Estimates, from a fitted model

# ML-estimated nanoindentation hardness [GPa]; ML-estimated volume per atom [Å³]; ML-estimated bulk modulus [GPa]; ML-estimated highest zone-center phonon frequency [cm⁻¹]
Fe3Rh5: 2.5, 13.43, 204, 240
ZrAl5Sn2: 3.5, 19.15, 80, 310
Ti5.024Ge0.122Si2.318Al0.536 (P63/mcm): 13, 15.71, 134, 450
B2Mo3: 22, 11.37, 306, 630
CaMg(GeO3)2: 7.2, 11.73, 107, 880
Bi2Ni: 2.2, 23.3, 54, 180
AgSn: 1.1, 22.2, 62, 160